Properties predicted by machine learning for materials that may not exist (not simulated directly).

When InCdBr₃ in #62 is calculated with ML-hybrid DFT (HSE06), the high-frequency dielectric constant ε∞ is 4.9.

We ran ML-r2SCAN+rVV10 with HSE06 band edges on a D8m W₅Si₃(100)/orthorhombic Sr₂Sn(100) stack (remark: this method failed a lab check) and found that its electron barrier height is 0.2 eV.

When double-layer ThSe₃ is calculated with ML-r2SCAN+rVV10 (remark: this method failed a lab check), the separation energy per unit area is 0.28 J/m².

We ran ML-r2SCAN+rVV10 on amorphous Sr76Co23Mg1 oxide (remark: a learned potential made the glass) and found that its formation energy relative to the pure elements is -2.7 eV/atom.

When Pu₃KCs₂O₁₂ in #166 is calculated with ML-DFT (r2SCAN), the E_form is -2.4 eV/atom.

When the Mg–Ge exchange defect in magnesium orthogermanate (Mg₂GeO₄) in #91 (charge: 0) is calculated with ML-DFT (r2SCAN), the ΔE for site exchange of a nearby atom pair is 1.2 eV.

We ran ML-DFT (r2SCAN) on GaMgCuTe₃ in #8 and found that its ion-clamped dielectric constant (r²SCAN) is 9.

We ran ML-r2SCAN+rVV10 on SnHfCsSe₃S in #15 and found that its electron effective mass m* is 0.8 m₀.